Estimated by a model fitted to DFT

With surrogate HSE, we obtain for Cl_Si-Be_Si in zinc-blende SiC a binding energy (positive if they attract) (Be_Si(-2) + Cl_Si(+1) → Be_Si–Cl_Si(-1)) of 1.56 eV.
Calculations on C_i-In_Zn in ZnO with ML-HSE yield a binding energy (positive if they attract) (In_Zn(+1) + C_i(0) → In_Zn–C_i(+1)) of 0.1 eV.